Estimated by a model fitted to DFT

[ML-r2SCAN+rVV10] Sr3P4(100) [Fdd2] on manganese dioxide (100) [P42/mnm]: work of separation = 1.63 J/m²
[ML-r2SCAN+rVV10] Immm CsS(010) on Fm-3m Be2C(111): work of separation = 0.37 J/m²